Estimated by a model fitted to DFT

## BaCu4S3(011) (Cmcm) grown on SnS(100) (Pnma)
ML-predicted r²SCAN+rVV10 results
work of separation per unit area: 0.5 J m⁻²

## Nb4AlC3(0001) (P63/mmc) grown on TiC(100) (Fm-3m)
ML-predicted r²SCAN+rVV10 results
work of separation per unit area: 3.9 J m⁻²

## InSe(0001) (P63/mmc) grown on Al5C3N(0001) (P63/mmc)
ML-predicted r²SCAN+rVV10 results
work of separation per unit area: 0.3 J m⁻²

## Ti2C(110) (Fd-3m) grown on Pb(111) (Fm-3m)
ML-predicted r²SCAN+rVV10 results
work of separation per unit area: 2.7 J m⁻²

## Pa(110) (I4/mmm) grown on YCu5(0001) (P6/mmm)
ML-predicted r²SCAN+rVV10 results
work of separation per unit area: 3.4 J m⁻²

## TaO2(101) (P42/mnm) grown on ZnSe(110) (F-43m)
ML-predicted r²SCAN+rVV10 results
remark: this method failed a lab check: work of separation
work of separation per unit area: 0.7 J m⁻²

## P63/mmc Co(0001) on R-3m Bi(0001)
ML-predicted r²SCAN+rVV10 results
work of separation per unit area: 1.2 J m⁻²

## Sn(100) (I41/amd) grown on CuTe(001) (Pmmn)
ML-predicted r²SCAN+rVV10 results
work of separation per unit area: 0.5 J m⁻²